The ML-estimated dielectric constant of ZnAgAs3O9 is 11.2 at ambient temperature.